Estimated by a model fitted to DFT

We ran ML-estimated r2SCAN+rVV10 on PbSe (110) covered by RuAl (110) (remark: this method failed a lab check: work of separation) and found that its work of separation per unit area is 2 J m⁻².

When hexagonal NbN (10-10) covered by CuAu3 (111) is calculated with ML-estimated r2SCAN+rVV10, the work of separation per unit area is 1.4 J m⁻².

When TaSi2 (0001) covered by HfW2 (111) is calculated with ML-estimated r2SCAN+rVV10, the work of separation per unit area is 5.4 J m⁻².

We ran ML-estimated r2SCAN+rVV10 on YCuO2 (11-22) covered by LaS (100) (remark: this method failed a lab check: work of separation) and found that its work of separation per unit area is 1.3 J m⁻².

We ran ML-estimated r2SCAN+rVV10 on PdTe (0001) covered by Re (0001) and found that its work of separation per unit area is 3 J m⁻².

When Rb2Se (111) covered by WC (11-20) is calculated with ML-estimated r2SCAN+rVV10 (remark: this method failed a lab check: work of separation), the work of separation per unit area is 1.2 J m⁻².

When LiH (100) covered by LaSb (100) is calculated with ML-estimated r2SCAN+rVV10 (remark: this method failed a lab check: work of separation), the work of separation per unit area is 0.4 J m⁻².

We ran ML-estimated r2SCAN+rVV10 on Ag (100) covered by β-Co (111) and found that its work of separation per unit area is 2.8 J m⁻².

We ran ML-estimated r2SCAN+rVV10 on P-3m1 Pr2O2S(0001) on P4mm PbTiO3(100) and found that its work of separation per unit area is 1.3 J m⁻².

We ran ML-estimated r2SCAN+rVV10 on Zr (10-11) covered by Zr5Al3C (10-10) and found that its work of separation per unit area is 3.2 J m⁻².

When HfW2 (111) covered by CoGe (100) is calculated with ML-estimated r2SCAN+rVV10, the work of separation per unit area is 4.5 J m⁻².

We ran ML-estimated r2SCAN+rVV10 on Pm-3n V3Ge(110) on P41212 SiO2(100) (remark: this method failed a lab check: work of separation) and found that its work of separation per unit area is 3.3 J m⁻².

When the Ti-terminated Ti2GaC (0001) (211 MAX structure)/RuAl (110) interface is calculated with ML-estimated r2SCAN+rVV10 (remark: this method has passed no lab check, and failed one on pairs that react), the interface separation energy is 5 J m⁻².

We ran ML-estimated r2SCAN+rVV10 on Gd2BiO2 (001) covered by tetragonal YSi2 (101) and found that its work of separation per unit area is 1.9 J m⁻².

We ran ML-estimated r2SCAN+rVV10 on P213 CoSi(100) on I4/mcm W2B(101) and found that its work of separation per unit area is 4.7 J m⁻².

We ran ML-estimated r2SCAN+rVV10 on Ta (110) covered by LaH2 (110) and found that its work of separation per unit area is 1.9 J m⁻².

We ran ML-estimated r2SCAN+rVV10 on CuAlS2 (103) covered by Be (0001) (remark: this method failed a lab check: work of separation) and found that its work of separation per unit area is 1.3 J m⁻².

When NiAl (110) covered by AuZn (110) is calculated with ML-estimated r2SCAN+rVV10, the work of separation per unit area is 2.7 J m⁻².

We ran ML-estimated r2SCAN+rVV10 on the LiAlO2 (100) (γ-LiAlO2 structure)/Al (111) interface (remark: this method failed a lab check: a work of adhesion's change between two substrates) and found that its interface separation energy is 0.4 J m⁻².

When Nb3Pt (110) covered by PtIn2 (110) is calculated with ML-estimated r2SCAN+rVV10, the work of separation per unit area is 3.2 J m⁻².

When Pt (100) covered by ZrSi (010) is calculated with ML-estimated r2SCAN+rVV10, the work of separation per unit area is 5.1 J m⁻².

When P-3m1 Zr5Te6(10-11) on P-3m1 Ag2F(10-10) is calculated with ML-estimated r2SCAN+rVV10, the work of separation per unit area is 1.1 J m⁻².

When Fm-3m LaP(100) on P4mm PbTiO3(210) is calculated with ML-estimated r2SCAN+rVV10, the work of separation per unit area is 1.5 J m⁻².

We ran ML-estimated r2SCAN+rVV10 on the SrO (001) (rock salt structure)/Fe (110) interface (remark: this method failed a lab check: a work of adhesion's change between two substrates) and found that its interface separation energy is 1.1 J m⁻².

We ran ML-estimated r2SCAN+rVV10 on P-4m2 CdZnTe2(001) [zincblende (100)] on P42/mnm TiO2(100) and found that its work of separation per unit area is 0.4 J m⁻².

When Ca4Bi2O (001) covered by AuBr (001) is calculated with ML-estimated r2SCAN+rVV10, the work of separation per unit area is 0.3 J m⁻².

We ran ML-estimated r2SCAN+rVV10 on ZnTe (100) covered by SrZnF4 (001) and found that its work of separation per unit area is 0.4 J m⁻².

We ran ML-estimated r2SCAN+rVV10 on Sc2C (0001) covered by Ta2C (10-10) and found that its work of separation per unit area is 4.4 J m⁻².

We ran ML-estimated r2SCAN+rVV10 on the MgF2 (110) (rutile structure)/Ag (111) interface (remark: this method failed a lab check: a work of adhesion's change between two substrates) and found that its interface separation energy is 0.5 J m⁻².

We ran ML-estimated r2SCAN+rVV10 on AlP (110) covered by CuScO2 (11-20) and found that its work of separation per unit area is 1.2 J m⁻².

We ran ML-estimated r2SCAN+rVV10 on the WO2 (111) (tugarinovite structure)/In (101) interface (remark: this method has passed no lab check, and failed one on pairs that react) and found that its interface separation energy is 1 J m⁻².

We ran ML-estimated r2SCAN+rVV10 on SrAg5 (10-10) covered by hexagonal C (0001) and found that its work of separation per unit area is 0.7 J m⁻².